Values estimated by a neural network for possibly hypothetical materials (not first-principles results).

amorphous SiCaAlOxNy (Si:Ca:Al = 80:14:6, O:N = 41:59); ML-r²SCAN with HSE06's shift (remark: a learned potential made the glass; this method failed a lab check); predicted Tauc gap 4.98 eV
amorphous Ti0.1Ge0.09P0.07Se0.74; ML-r²SCAN with HSE06's shift (remark: a learned potential made the glass; this method failed a lab check); predicted Tauc gap 1.53 eV
amorphous Ti0.25Ge0.08Se0.67; ML-r²SCAN with HSE06's shift (remark: a learned potential made the glass; this method failed a lab check); predicted Tauc gap 1.62 eV
amorphous Si74Cu26 oxide; ML-r²SCAN with HSE06's shift (remark: a learned potential made the glass; this method failed a lab check); predicted Tauc gap 4.71 eV
amorphous Bi53Pb47 oxide; ML-r²SCAN with HSE06's shift (remark: a learned potential made the glass; this method failed a lab check); predicted Tauc gap 2.82 eV
amorphous Si0.93Na0.07O1.895; ML-r²SCAN with HSE06's shift (remark: a learned potential made the glass; this method failed a lab check); predicted Tauc gap 7.56 eV
amorphous Si52Al48 oxynitride with 36% N; ML-r²SCAN with HSE06's shift (remark: a learned potential made the glass; this method failed a lab check); predicted Tauc gap 5.29 eV
amorphous Ga0.35Ge0.3Te0.18Se0.17; ML-r²SCAN with HSE06's shift (remark: a learned potential made the glass; this method failed a lab check); predicted Tauc gap 0.81 eV